Machine-learning estimates, not calculations

| Formula | Symmetry | Case | Theory | Remark | Result |
|---|---|---|---|---|---|
| zinc-blende GaAs | F-43m | nearest-neighbor pair of Y replacing a Ga atom and a F_As substitution | ML-estimated HSE06 | shallow levels aren't counted | 0/-2 thermodynamic level below the CBM 0.11 eV |
| cubic Sc2O3 | - | complex of Hf on the Sc site and a K_i interstitial | ML-predicted HSE06 | shallow levels aren't counted | distance of the +2/0 level below the conduction band 0.82 eV |
| rhombohedral LaAlO3 | - | nearest-neighbor pair of Y at an Al site and substitutional Mo on the Al sublattice | estimated HSE06 | shallow levels aren't counted | energy of the +3/+2 transition below the conduction band bottom 2.98 eV |
| wurtzite GaN | - | Re on Ga's site next to interstitial Be | ML-estimated HSE06 | shallow levels aren't counted | depth of the +5/+4 level below the CBM 3.14 eV |